Output of a DFT surrogate for materials that may not exist (not first-principles results):

With ML-r2SCAN+rVV10 with HSE06 band edges, we obtain for the NaCl(100) (Fm-3m)/RbO(011) (Immm) heterojunction, fit 2 a VBO (NaCl − RbO) of -4.73 eV.
With ML-r2SCAN, we obtain for the crystalline Nb3HfC4–a-HfSiO4 interface (remark: a learned potential made the glass; this method failed a lab check) an effective work function of 4.40 eV.